# Output of a DFT surrogate for known or invented materials (not first-principles results)

WTi$_3$N$_6$ in Cmc2$_1$, neutral N vacancy defect (Vac$_\text{N}$), nitrogen chemical potential at its upper limit
functional: ML-r²SCAN
formation energy E$_f$: 1.55 eV

Ba2Al2Se5 in Aea2, neutral Se vacancy, Se-rich
functional: ML-r2SCAN+rVV10
formation energy E$_f$: 3.14 eV

LiNb4ReAg2O12 in Fm-3m, neutral O vacancy, O-rich
functional: ML-r²SCAN
formation energy E$_f$: 4.53 eV

Hf$_{18}$Al$_7$N$_{12}$ in Pmma, neutral Al vacancy defect (Vac$_\text{Al}$), aluminum chemical potential at its upper limit
functional: ML-GGA-PBEsol
formation energy E$_f$: 1.49 eV